* C₄Ca₄Si₃ (No. 2): ML-DFT (r2SCAN) glass limit of κ_lat 1.3 W/m-K
* B₆Be₄O₁₃ (No. 217): ML-DFT (r2SCAN) glass limit of κ_lat 3.1 W/m-K
* AuFe₃Rh₄ (No. 166): ML-DFT (r2SCAN) (remark: probably metallic, and in good metals electrons carry most of the heat) glass limit of κ_lat 1.0 W/m-K
* Ni3Al2 (Pmma): ML-DFT (r2SCAN) (remark: probably metallic, and in good metals electrons carry most of the heat) glass limit of κ_lat 1.5 W/m-K
* GaMg₂Zn (No. 11): ML-DFT (r2SCAN) (remark: probably metallic, and in good metals electrons carry most of the heat) glass limit of κ_lat 0.82 W/m-K
* C₂S₅Sr (No. 64): ML-DFT (r2SCAN) glass limit of κ_lat 0.53 W/m-K
* Ca2Dy2Rh3 (R-3m): ML-DFT (r2SCAN) (remark: probably metallic, and in good metals electrons carry most of the heat) glass limit of κ_lat 0.51 W/m-K
* B₅Co₃Cu₂La₅ (No. 2): ML-DFT (r2SCAN) (remark: probably metallic, and in good metals electrons carry most of the heat) glass limit of κ_lat 0.77 W/m-K
* Au₄MnRh₅ (No. 123): ML-DFT (r2SCAN) (remark: probably metallic, and in good metals electrons carry most of the heat) glass limit of κ_lat 0.75 W/m-K
* La₆PbS₅ (No. 12): ML-r2SCAN+rVV10 (remark: probably metallic, and in good metals electrons carry most of the heat) glass limit of κ_lat 0.60 W/m-K
* InRu₂Si (No. 25): ML-DFT (r2SCAN) (remark: probably metallic, and in good metals electrons carry most of the heat) glass limit of κ_lat 1.1 W/m-K
* Hg₆O₇Tc₂ (No. 12): ML-DFT (r2SCAN) glass limit of κ_lat 0.36 W/m-K
* O₂₄P₆TaTi₃V₂ (No. 1): ML-r2SCAN+U glass limit of κ_lat 1.6 W/m-K
* Bi₃Mg₂Nb₃Se₁₄ (No. 166): ML-DFT (r2SCAN) glass limit of κ_lat 0.43 W/m-K
* La4Re6Ge6SbPd4 (Imma): ML-DFT (r2SCAN) (remark: probably metallic, and in good metals electrons carry most of the heat) glass limit of κ_lat 0.73 W/m-K
* C₂Cl₄N₃P (No. 63): ML-r2SCAN+rVV10 glass limit of κ_lat 0.48 W/m-K